Machine-learning estimates, not calculations

## Fd-3m ZnAl2S4(110) on Fd-3m C(110)
ML-r2SCAN+rVV10 results
ideal work of separation (W_sep): 1.2 J/m2

## tetragonal Gd2BiO2 (101) on cubic TiRu (110)
ML-r2SCAN+rVV10 results
ideal work of separation (W_sep): 2.4 J/m2

## cubic BaNbO3 (110) on monoclinic Nb2Se (100)
ML-r2SCAN+rVV10 results
ideal work of separation (W_sep): 1.2 J/m2

## orthorhombic CaSnO3 (100) on cubic Na3OCl (110)
ML-r2SCAN+rVV10 results
ideal work of separation (W_sep): 1.2 J/m2

## hexagonal TaSi2 (10-10) on orthorhombic ScAlN2 (110) [wurtzite (10-10)]
ML-r2SCAN+rVV10 results
remark: this method failed a lab check: work of separation
ideal work of separation (W_sep): 2.9 J/m2

## trigonal SiTe2 (10-10) on cubic SrTiO3 (100)
ML-r2SCAN+rVV10 results
remark: this method failed a lab check: work of separation
ideal work of separation (W_sep): 0.4 J/m2

## orthorhombic Nb5B6 (010) on orthorhombic Ba2ZnBi2 (010)
ML-r2SCAN+rVV10 results
remark: this method failed a lab check: work of separation
ideal work of separation (W_sep): 1.6 J/m2

## tetragonal In (101) on tetragonal Ba2Nb5O9 (001)
ML-r2SCAN+rVV10 results
ideal work of separation (W_sep): 1 J/m2

## cubic BaSe (100) on tetragonal AgAlTe2 (101)
ML-r2SCAN+rVV10 results
ideal work of separation (W_sep): 0.5 J/m2

## Na(110) on Sn-ended Ti2SnC(0001) (211 MAX structure)
ML-r2SCAN+rVV10 results
remark: this method has passed no lab check, and failed one on pairs that react
separation work: 1.4 J/m2

## tetragonal K2PtCl4 (001) on orthorhombic Ba2ZnSb2 (010)
ML-r2SCAN+rVV10 results
ideal work of separation (W_sep): 0.4 J/m2

## R-3c Ni3C(01-12) on I-42m Cu2ZnGeSe4(101)
ML-r2SCAN+rVV10 results
remark: this method failed a lab check: work of separation
ideal work of separation (W_sep): 2.4 J/m2